A fitted model's guesses for known or invented materials

Calculations on tetragonal TiAlN2(001) [rock salt (100)] on an orthorhombic platinum monogermanide (100) substrate with ML-r2SCAN+rVV10 (remark: this method failed a lab check) yield an ideal work of separation (W_sep) of 2.56 J/m².

Calculations on SrTiTeO5 (space group P4/mmm) with ML-r2SCAN yield a low-frequency dielectric constant of 49.4.